Surrogate-model predictions for possibly hypothetical materials:

Task: estimate the ML-r²SCAN with HSE06's shift result for Sc₀.₄₄Al₀.₃₂La₀.₂₄O₁.₅ glass (remark: a learned potential made the glass; this method failed a lab check).
Answer: predicted optical gap E_opt from Tauc extrapolation 5.60 eV

Task: estimate the ML-r²SCAN with HSE06's shift result for Ge₀.₃₇Si₀.₃₇Te₀.₂₆ glass (remark: a learned potential made the glass; this method failed a lab check).
Answer: predicted optical gap E_opt from Tauc extrapolation 0.63 eV

Q: What does ML-r²SCAN with HSE06's shift give for In₀.₃₂Ga₀.₀₆Se₀.₀₈S₀.₅₄ glass (remark: a learned potential made the glass; this method failed a lab check)?
A: The predicted optical gap E_opt from Tauc extrapolation is 1.72 eV.

Q: What does ML-r²SCAN with HSE06's shift give for amorphous Sb25Ge28S47 (remark: a learned potential made the glass; this method failed a lab check)?
A: The predicted optical gap E_opt from Tauc extrapolation is 0.89 eV.

Q: What does ML-r²SCAN with HSE06's shift give for P₀.₀₉Te₀.₁₇Se₀.₇₄ glass (remark: a learned potential made the glass; this method failed a lab check)?
A: The predicted optical gap E_opt from Tauc extrapolation is 1.09 eV.

Q: What does ML-r²SCAN with HSE06's shift give for Ge₀.₁₆P₀.₆₃Te₀.₂₁ glass (remark: a learned potential made the glass; this method failed a lab check)?
A: The predicted optical gap E_opt from Tauc extrapolation is 0.65 eV.

Q: What does ML-r²SCAN with HSE06's shift give for Ti₀.₈Te₀.₂O₂ glass (remark: a learned potential made the glass; this method failed a lab check)?
A: The predicted optical gap E_opt from Tauc extrapolation is 3.75 eV.

Q: What does ML-r²SCAN with HSE06's shift give for La₀.₂₆As₀.₂₈O₀.₄₆ glass (remark: a learned potential made the glass; this method failed a lab check)?
A: The predicted optical gap E_opt from Tauc extrapolation is 3.14 eV.

Q: What does ML-r²SCAN with HSE06's shift give for Ti₀.₇₇Ta₀.₁₂Te₀.₁₁O₂.₀₆ glass (remark: a learned potential made the glass; this method failed a lab check)?
A: The predicted optical gap E_opt from Tauc extrapolation is 3.89 eV.

Task: estimate the ML-r²SCAN with HSE06's shift result for Ga₀.₀₅Ge₀.₀₇Sb₀.₁Te₀.₇₈ glass (remark: a learned potential made the glass; this method failed a lab check).
Answer: predicted optical gap E_opt from Tauc extrapolation 0.57 eV

Q: What does ML-r²SCAN with HSE06's shift give for Ge₀.₃Sb₀.₁₉Se₀.₅₁ glass (remark: a learned potential made the glass; this method failed a lab check)?
A: The predicted optical gap E_opt from Tauc extrapolation is 0.92 eV.

Task: estimate the ML-r²SCAN with HSE06's shift result for Ag₀.₄₃S₀.₅₇ glass (remark: a learned potential made the glass; this method failed a lab check).
Answer: predicted optical gap E_opt from Tauc extrapolation 1.16 eV

Task: estimate the ML-r²SCAN with HSE06's shift result for HfYOxNy glass (Hf:Y = 96:4, O:N = 50:50) (remark: a learned potential made the glass; this method failed a lab check).
Answer: predicted optical gap E_opt from Tauc extrapolation 3.20 eV

Task: estimate the ML-r²SCAN with HSE06's shift result for La₀.₁₈Ga₀.₀₉As₀.₇₃ glass (remark: a learned potential made the glass; this method failed a lab check).
Answer: predicted optical gap E_opt from Tauc extrapolation 1.46 eV

Task: estimate the ML-r²SCAN with HSE06's shift result for AlSiHfOxNy glass (Al:Si:Hf = 70:16:14, O:N = 50:50) (remark: a learned potential made the glass; this method failed a lab check).
Answer: predicted optical gap E_opt from Tauc extrapolation 4.23 eV

Task: estimate the ML-r²SCAN with HSE06's shift result for amorphous As26W4Se70 (remark: a learned potential made the glass; this method failed a lab check).
Answer: predicted optical gap E_opt from Tauc extrapolation 1.48 eV

Task: estimate the ML-r²SCAN with HSE06's shift result for amorphous Fe71Co29 oxynitride with 65% N (remark: a learned potential made the glass; this method failed a lab check).
Answer: predicted optical gap E_opt from Tauc extrapolation 2.74 eV

Q: What does ML-r²SCAN with HSE06's shift give for amorphous Ga18In28Se51S3 (remark: a learned potential made the glass; this method failed a lab check)?
A: The predicted optical gap E_opt from Tauc extrapolation is 1.23 eV.

Q: What does ML-r²SCAN with HSE06's shift give for Hf₀.₄₉Al₀.₃₁La₀.₂O₁.₇₄₅ glass (remark: a learned potential made the glass; this method failed a lab check)?
A: The predicted optical gap E_opt from Tauc extrapolation is 5.69 eV.

Task: estimate the ML-r²SCAN with HSE06's shift result for amorphous Zn36Sn27In26W11 oxide (remark: a learned potential made the glass; this method failed a lab check).
Answer: predicted optical gap E_opt from Tauc extrapolation 2.91 eV

Q: What does ML-r²SCAN with HSE06's shift give for Ge₀.₃₃As₀.₀₄Se₀.₆₃ glass (remark: a learned potential made the glass; this method failed a lab check)?
A: The predicted optical gap E_opt from Tauc extrapolation is 1.46 eV.

Q: What does ML-r²SCAN with HSE06's shift give for SiTaOxNy glass (Si:Ta = 95:5, O:N = 60:40) (remark: a learned potential made the glass; this method failed a lab check)?
A: The predicted optical gap E_opt from Tauc extrapolation is 4.25 eV.

Task: estimate the ML-r²SCAN with HSE06's shift result for HfAlScOxNy glass (Hf:Al:Sc = 50:27:23, O:N = 94:6) (remark: a learned potential made the glass; this method failed a lab check).
Answer: predicted optical gap E_opt from Tauc extrapolation 4.74 eV

Task: estimate the ML-r²SCAN with HSE06's shift result for Zr₀.₃₉Hf₀.₃₅Nb₀.₂₆O₂.₁₃ glass (remark: a learned potential made the glass; this method failed a lab check).
Answer: predicted optical gap E_opt from Tauc extrapolation 4.41 eV

Q: What does ML-r²SCAN with HSE06's shift give for Si₀.₅Ti₀.₅O₂ glass (remark: a learned potential made the glass; this method failed a lab check)?
A: The predicted optical gap E_opt from Tauc extrapolation is 4.52 eV.

Q: What does ML-r²SCAN with HSE06's shift give for Y₀.₆₄Ti₀.₃₆O₁.₆₈ glass (remark: a learned potential made the glass; this method failed a lab check)?
A: The predicted optical gap E_opt from Tauc extrapolation is 4.52 eV.

Task: estimate the ML-r²SCAN with HSE06's shift result for SiCaOxNy glass (Si:Ca = 76:24, O:N = 5:95) (remark: a learned potential made the glass; this method failed a lab check).
Answer: predicted optical gap E_opt from Tauc extrapolation 4.40 eV

Task: estimate the ML-r²SCAN with HSE06's shift result for Al₀.₉₁Sr₀.₀₉O₁.₄₅₅ glass (remark: a learned potential made the glass; this method failed a lab check).
Answer: predicted optical gap E_opt from Tauc extrapolation 5.49 eV

Q: What does ML-r²SCAN with HSE06's shift give for amorphous Ge21Te56Se23 (remark: a learned potential made the glass; this method failed a lab check)?
A: The predicted optical gap E_opt from Tauc extrapolation is 0.82 eV.

Task: estimate the ML-r²SCAN with HSE06's shift result for amorphous Co62Si38 oxynitride with 31% N (remark: a learned potential made the glass; this method failed a lab check).
Answer: predicted optical gap E_opt from Tauc extrapolation 3.67 eV

Q: What does ML-r²SCAN with HSE06's shift give for Se₀.₈₄S₀.₁₆ glass (remark: a learned potential made the glass; this method failed a lab check)?
A: The predicted optical gap E_opt from Tauc extrapolation is 1.56 eV.

Q: What does ML-r²SCAN with HSE06's shift give for LaYOxNy glass (La:Y = 84:16, O:N = 75:25) (remark: a learned potential made the glass; this method failed a lab check)?
A: The predicted optical gap E_opt from Tauc extrapolation is 2.95 eV.